Estimated by a model fitted to DFT

Formula & Symmetry & Case & Method & Remark & Result \\
\hline
θ-Al$_{2}$O$_{3}$ & C2/m, monoclinic & copper–vacancy pair moving on the aluminum sublattice, -5 charge state & ML-estimated DFT (r2SCAN) & - & migration barrier 2.14 eV \\
monoclinic ZrO2 & P21/c & Ca on Zr's site next to interstitial N & surrogate hybrid DFT (HSE06) & shallow levels aren't counted & acceptor ionization energy (0/−) 2.45 eV \\